{"compound": "Fm-3m NaBr(100) on I-42d AgInS2(101)", "method": "ML-r2SCAN+rVV10", "minimum interfacial distance [Å]": 2.74}
{"compound": "Cu13Pt3", "space_group": "Amm2", "method": "ML-r2SCAN", "ρλ along the most favorable axis [×10⁻¹⁶ Ω m²]": 10.3}
{"compound": "ZnNi3S4", "space_group": "Pca21", "method": "ML-r2SCAN+rVV10", "Fermi-level spin polarization magnitude [%]": 0.6}
{"compound": "Tl2ThCl6", "space_group": "P21/c", "method": "ML-r2SCAN+rVV10", "electron density-of-states effective mass [m0]": 12.0}
{"compound": "PH4InCl4", "space_group": "I41/a", "method": "ML-r2SCAN+rVV10", "hole effective mass mh* in the (001) plane [m0]": 10.4}
{"compound": "film of Hf2Si(101) (I4/mcm) on ZnPdF6(01-12) (R-3)", "method": "ML-r2SCAN+rVV10", "minimum interfacial distance [Å]": 1.84}
{"compound": "RbSi2Te2", "space_group": "I4/mmm", "method": "ML-r2SCAN", "speed of sound (transverse waves) [km s⁻¹]": 1.77}
{"compound": "Co-terminated CoSi(111) covered by Zr(0001)", "method": "ML-r2SCAN+rVV10", "interfacial spacing d [Å]": 1.59}
{"compound": "HgCdTe2", "space_group": "Pmn21", "system": "point defect H_i, in the growth regime where the defect forms most readily", "method": "ML-r2SCAN+rVV10 with HSE06 band edges", "remark": "further charges may be stable", "formation energy E_f of the defect with charge 0 for a Fermi level at the top of the valence band [eV]": 1.83}
{"compound": "CsRbSn2Bi2", "space_group": "P3m1", "method": "ML-r2SCAN+rVV10", "E_CB2 − E_CB1 [eV]": 0.49}
{"compound": "Li6NBr3", "space_group": "Ibca", "system": "point defect H_i, in the growth regime where the defect forms most readily", "method": "ML-r2SCAN with HSE06 band edges", "remark": "further charges may be stable", "formation energy E_f of the defect with charge -1 for a Fermi level at the top of the valence band [eV]": 3.90}
{"compound": "Ag2ZrGe", "space_group": "Cmcm", "method": "ML-r2SCAN", "ε″ (interband, 2 eV)": 22.6}